Estimates for ideal, clean interfaces

ML-predicted r2SCAN+rVV10 run on tetragonal pentatungsten trisilicide (100)/rhombohedral iridium trifluoride (10-11) (remark: this method failed a lab check: work of separation) finished: work of separation = 3.3 J/m²
ML-predicted r2SCAN+rVV10 run on cubic lanthanum(110)/orthorhombic trinickel boride (010) finished: work of separation = 3.7 J/m²
ML-predicted r2SCAN+rVV10 run on lead(001) in contact with cobalt monosilicide (001) (remark: this method has passed no lab check, and failed one on pairs that react) finished: work of separation = 1.5 J/m²
ML-predicted r2SCAN+rVV10 run on C2/m TaSb2(001) on Pca21 Bi2MoO6(110) (remark: this method failed a lab check: work of separation) finished: work of separation = 1.9 J/m²
ML-predicted r2SCAN+rVV10 run on orthorhombic bismuth oxysulfide (110)/tetragonal barium titanate (100) finished: work of separation = 1.1 J/m²
ML-predicted r2SCAN+rVV10 run on cubic TiW(110) [bcc (110)]/rhombohedral diyttrium carbide (0001) finished: work of separation = 2.8 J/m²
ML-predicted r2SCAN+rVV10 run on tetragonal AlInP2(001) [zincblende (100)]/orthorhombic strontium hafnate (001) finished: work of separation = 1 J/m²
ML-predicted r2SCAN+rVV10 run on L21 Co2FeAl(110)/tantalum nitride (10-10) (P-6m2) finished: work of separation = 2.6 J/m²
ML-predicted r2SCAN+rVV10 run on Cu3Au(111) in contact with SrO-terminated strontium titanate (001) (remark: this method failed a lab check: a work of adhesion's change between two substrates) finished: work of separation = 0.8 J/m²
ML-predicted r2SCAN+rVV10 run on tetragonal titanium trialuminide (001)/tetragonal tin(110) finished: work of separation = 2.2 J/m²
ML-predicted r2SCAN+rVV10 run on P4/mmm CoPt(001) on P63/mmc ScTe(10-13) finished: work of separation = 3.2 J/m²
ML-predicted r2SCAN+rVV10 run on cubic magnesium aluminate (100)/orthorhombic iron diselenide (101) finished: work of separation = 1.4 J/m²
ML-predicted r2SCAN+rVV10 run on Heusler Co2MnSn(100)/cubic cobalt monosilicide (110) finished: work of separation = 4.2 J/m²
ML-predicted r2SCAN+rVV10 run on cubic YPt3(100)/β′-TaRu(101) finished: work of separation = 4.9 J/m²
ML-predicted r2SCAN+rVV10 run on hexagonal chromium aluminum carbide (0001)/rhombohedral RbTmO2(0001) (remark: this method failed a lab check: work of separation) finished: work of separation = 0.5 J/m²
ML-predicted r2SCAN+rVV10 run on tetragonal TiAlN2(110) [rock salt (100)]/cubic magnesium sulfide (100) (remark: this method failed a lab check: work of separation) finished: work of separation = 0.6 J/m²
ML-predicted r2SCAN+rVV10 run on hexagonal zirconium(0001)/tetragonal ditungsten boride (001) finished: work of separation = 5 J/m²
ML-predicted r2SCAN+rVV10 run on C49 zirconium disilicide (001)/monoclinic indium germanate (110) (remark: this method failed a lab check: work of separation) finished: work of separation = 1.9 J/m²
ML-predicted r2SCAN+rVV10 run on cubic TmAu(100)/Pu2C3-type yttrium sesquicarbide (110) finished: work of separation = 2.6 J/m²
ML-predicted r2SCAN+rVV10 run on fcc palladium(110)/L12 CuAu3(100) finished: work of separation = 3.4 J/m²
ML-predicted r2SCAN+rVV10 run on orthorhombic hafnium monosilicide (001)/rhombohedral bismuth(01-12) finished: work of separation = 1.4 J/m²
ML-predicted r2SCAN+rVV10 run on C15 YRh2(111)/cubic LaZn(100) finished: work of separation = 3.3 J/m²
ML-predicted r2SCAN+rVV10 run on P42/mnm TaO2(100) on Ccce AuSn4(001) finished: work of separation = 0.4 J/m²
ML-predicted r2SCAN+rVV10 run on Fm-3m HfN(100) on Fm-3m K2PtCl6(100) (remark: this method failed a lab check: work of separation) finished: work of separation = 1.1 J/m²
ML-predicted r2SCAN+rVV10 run on hexagonal Ta2GaC(0001)/rhombohedral KPrTe2(0001) (remark: this method failed a lab check: work of separation) finished: work of separation = 0.6 J/m²
ML-predicted r2SCAN+rVV10 run on cerium(111) in contact with Hf-terminated strontium hafnate (010) (remark: this method failed a lab check: a work of adhesion's change between two substrates) finished: work of separation = 1.8 J/m²
ML-predicted r2SCAN+rVV10 run on cubic Li2AgSb(110)/orthorhombic strontium stannate (001) finished: work of separation = 1.2 J/m²
ML-predicted r2SCAN+rVV10 run on Pnma Nb2C(100) on R32 Ni3Se2(10-11) finished: work of separation = 2.6 J/m²
ML-predicted r2SCAN+rVV10 run on cubic AuZn(100)/rhombohedral trinickel diselenide (10-11) finished: work of separation = 1.6 J/m²
ML-predicted r2SCAN+rVV10 run on P4/nmm PaAs2(001) on I4/mmm NbPd3(001) finished: work of separation = 3.4 J/m²
ML-predicted r2SCAN+rVV10 run on trigonal beryllium fluoride (10-10)/monoclinic magnesium tungstate (010) finished: work of separation = 1.3 J/m²
ML-predicted r2SCAN+rVV10 run on trigonal SrZn2As2(0001)/hexagonal cadmium selenide (10-10) finished: work of separation = 0.8 J/m²